Estimated by a model fitted to DFT

α-Al2O3 [R-3c], C on O's site next to Li on Al's site; surrogate HSE06 (remark: shallow levels aren't counted); donor level (1+/0) above E_v: 3.27 eV
hafnium zirconate [#7], Al incorporated on the Hf sublattice next to an interstitial Cu atom, ordered alloy; ML-HSE06 (remark: shallow levels aren't counted); donor level (1+/0) above E_v: 2.76 eV
3C-SiC [F-43m], In on C's site next to interstitial K; ML-predicted HSE06 (remark: shallow levels aren't counted); double donor level (2+/1+) above E_v: 0.52 eV
monoclinic zirconium oxide, La incorporated on the Zr sublattice next to W incorporated on the Zr sublattice; surrogate HSE06 (remark: shallow levels aren't counted); donor level (1+/0) above E_v: 3.17 eV
polar orthorhombic hafnium dioxide [#29], C incorporated on the O sublattice next to W incorporated on the Hf sublattice; ML-HSE06 (remark: shallow levels aren't counted); transition level (4−/6−) above E_v: 5.65 eV